Estimated by a model fitted to DFT

We ran ML-r²SCAN+rVV10 on orthorhombic Ir₃Si₄(100)/cubic ThRh₃(100) and found that its ideal work of separation (W_sep) is 5.44 J/m^2.
When tetragonal W₅Si₃(110)/tetragonal TaP(001) is calculated with ML-r²SCAN+rVV10, the ideal work of separation (W_sep) is 5.25 J/m^2.
When cubic CuAu₃(100)/tetragonal Mo₃B₂(100) is calculated with ML-r²SCAN+rVV10, the ideal work of separation (W_sep) is 3.77 J/m^2.
We ran ML-r²SCAN+rVV10 on Fm-3m AcH2(110) on Ccce AuSn4(001) and found that its ideal work of separation (W_sep) is 1.28 J/m^2.